Estimated by a model fitted to DFT

| compound | functional | remark | work of separation W_sep [J/m^2] |
|---|---|---|---|
| cubic ZrB12(111)/cubic ZnTe(111)A | ML-predicted r²SCAN+rVV10 | this method failed a lab check: work of separation | 1.15 |
| tetragonal CuAl2(101)/hexagonal BaAgP(0001) | ML-predicted r²SCAN+rVV10 | this method failed a lab check: work of separation | 0.83 |
| TaN(10-10) [P-6m2]/trigonal Ba3MgNb2O9(10-12) | ML-predicted r²SCAN+rVV10 | this method failed a lab check: work of separation | 1.26 |
| cubic Ta(111)/cubic SrF2(111) | ML-predicted r²SCAN+rVV10 | this method failed a lab check: work of separation | 0.93 |
| monoclinic MoO2(010)/rhombohedral Ti2O3(01-12) | ML-predicted r²SCAN+rVV10 | - | 1.85 |
| Immm V3B4(001) on P42/mnm TaO2(100) | ML-predicted r²SCAN+rVV10 | - | 3.29 |
| R-3m RbSmS2(10-14) on P21/c Mg3P2O8(011) | ML-predicted r²SCAN+rVV10 | - | 0.44 |
| P213 FeSi(110) on F-43m BP(110) | ML-predicted r²SCAN+rVV10 | - | 3.07 |